Within ML-hybrid DFT (HSE06), Ca3SnTe4 (space group Cmmm) is found to have a predicted band gap of 2.13 eV.

KFeH3 (space group Pnma) was studied in ML-hybrid DFT (HSE06), where its predicted band gap equals 2.84 eV.

CsTlZnB2O5 (space group P21/c) was studied in ML-hybrid DFT (HSE06), where its predicted band gap equals 4.76 eV.

Within ML-HSE06+D3, Sr8As2Te5 (space group #166) is found to have a predicted band gap of 1.81 eV.

LiZn2BS4 (space group Cmc21) was studied in ML-hybrid DFT (HSE06), where its predicted band gap equals 3.94 eV.

Within ML-DD-r2SCANH with spin-orbit coupling, RbGa3Se2O6F6 (space group #186) is found to have a predicted band gap of 8.92 eV.

HfFeNGe (space group F-43m) was studied in ML-hybrid DFT (HSE06), where its predicted band gap equals 0.00 eV.

Within ML-hybrid DFT (HSE06), RuMg2O4 (space group #62) is found to have a predicted band gap of 1.93 eV.

La2Se2S (space group C2/m) was studied in ML-hybrid DFT (HSE06), where its predicted band gap equals 2.25 eV.

Within ML-hybrid DFT (HSE06), ZnLi4F6 (space group #63) is found to have a predicted band gap of 8.13 eV.

Sr5CaIr4S18 (space group P1) was studied in ML-hybrid DFT (HSE06), where its predicted band gap equals 1.69 eV.

Within ML-HSE06+D3, Ga5Te6 (space group #166) is found to have a predicted band gap of 0.00 eV.

NaSbBr4 (space group #13) was studied in ML-hybrid DFT (HSE06), where its predicted band gap equals 3.22 eV.

Within ML-hybrid DFT (HSE06), Mg2Pt6Ca (space group #15) is found to have a predicted band gap of 0.00 eV.

Within ML-DD-r2SCANH with spin-orbit coupling, PaLi5S5 (space group #12) is found to have a predicted band gap of 3.63 eV.

Within ML-hybrid DFT (HSE06), Sr3Mg2Si6NiO18 (space group R-3m) is found to have a predicted band gap of 5.71 eV.

Within ML-hybrid DFT (HSE06), MgSrH4 (space group #63) is found to have a predicted band gap of 3.39 eV.

MgSnHf2O6 (space group #15) was studied in ML-hybrid DFT (HSE06), where its predicted band gap equals 3.63 eV.

AlPrBaO4 (space group #19) was studied in ML-hybrid DFT (HSE06) (remark: 4f levels left out), where its predicted band gap equals 5.91 eV.

Sr3NbAlIr2O13 (space group Immm) was studied in ML-hybrid DFT (HSE06), where its predicted band gap equals 1.30 eV.

Within ML-hybrid DFT (HSE06), Y3Ra3NaSi6O20 (space group #40) is found to have a predicted band gap of 6.22 eV.

Within ML-hybrid DFT (HSE06), YFrS2 (space group #166) is found to have a predicted band gap of 3.03 eV.

Within ML-hybrid DFT (HSE06), IrF4 (space group #61) is found to have a predicted band gap of 1.94 eV.

Within ML-GW (G0W0@HSE06), ZnMg3Sr4Si4 (space group #146) is found to have a predicted band gap of 0.67 eV.